| Formula | Functional | Remark | Young's modulus [GPa] |
|---|---|---|---|
| amorphous H26Si14N17C43 at 2.007 g/cm³ | ML-r2SCAN+rVV10 | a learned potential made the glass | 113 |
| amorphous La36Hf34Al30 oxynitride with 65% N | ML-r2SCAN+rVV10 | a learned potential made the glass | 115 |
| Ge24In13S63 glass | ML-r2SCAN+rVV10 | a learned potential made the glass | 25 |
| 61.2SnO2–21.2SiO2–9.4Ga2O3–8.2Al2O3 glass (mol%) | ML-r2SCAN+rVV10 | a learned potential made the glass | 116 |
| 55Bi2O3–28B2O3–17P2O5 glass (mol%) | ML-r2SCAN+rVV10 | a learned potential made the glass | 48 |
| 67WO3–23.1HfO2–9.9B2O3 glass (mol%) | ML-r2SCAN+rVV10 | a learned potential made the glass | 43 |
| 72.4Al2O3–27.6WO3 glass (mol%) | ML-r2SCAN+rVV10 | a learned potential made the glass | 124 |
| Ge37Si29Te27Se7 glass | ML-r2SCAN+rVV10 | a learned potential made the glass | 48 |
| Fe37B54Bi9 glass | ML-r2SCAN meta-GGA | a learned potential made the glass; the modulus is about 15% above a fully relaxed glass's | 152 |
| amorphous Sn7Ge93 | ML-r2SCAN+rVV10 | a learned potential made the glass | 76 |
| As67Al9Sb6S18 glass | ML-r2SCAN+rVV10 | a learned potential made the glass | 35 |
| Ge35Sb5Se60 glass | ML-r2SCAN+rVV10 | a learned potential made the glass | 21 |